# Values estimated by a neural network for real and hypothetical materials

## Gd5Ho11O24 [P1]
ML-r2SCAN results
remark: without LO-TO splitting
top zone-centre optical mode: 601 cm^-1

## Cs2RbFeF6 [Fm-3m]
ML-r2SCAN, quasi-harmonic to first order results
mean linear thermal expansion coefficient at 300 K from r2SCAN: 27.3 10⁻⁶/K

## Y6RhAu5 [Immm]
ML-r2SCAN results
B_0: 97 GPa

## ordered Hf0.25Ti0.75Nb [P-4m2, tetragonal]
ML-r2SCAN, quasi-harmonic to first order results
mean linear thermal expansion coefficient at 300 K from r2SCAN: 7.6 10⁻⁶/K

## amorphous nickel-boron-phosphorus (82 at.% Ni, 12 at.% B and 6 at.% P)
ML-r2SCAN results
remark: a learned potential made the glass
mass density: 8.44 g/cm3

## N2Se3 [C2/m]
ML-r2SCAN+rVV10 results
average lattice thermal conductivity κ_L at 300 K without isotope scattering (Boltzmann transport equation, r2SCAN): 1.27 W m-1 K-1

## melt-quenched amorphous indium-germanium-tellurium-sulfur (35 at.% In, 34 at.% Ge, 10 at.% Te and 21 at.% S)
ML-r2SCAN+rVV10 results
remark: a learned potential made the glass
Young's modulus of elasticity: 46.3 GPa

## ordered Sc2Se0.5S2.5 [Cm, monoclinic], point defect V_S
ML-HSE06 results
remark: further charges may be stable
(+/0) donor level above the valence band: 1.27 eV

## NaAg7As7NO24 [P-43m, cubic]
ML-HSE06 results
estimated electronic band gap: 1.21 eV

## Ti10Be3In2Co6O5 [Ima2]
ML-r2SCAN+rVV10 results
B_0: 182 GPa

## BaIn2O4 [Fd-3m], (311) surface
ML-r2SCAN results
surface energy: 0.86 J/m²

## ZnHgTe2 [Pmc21], Te migration by the interstitial mechanism, path: the easiest
ML-HSE06 on a learned potential's paths results
migration energy ΔE_m: 0.18 eV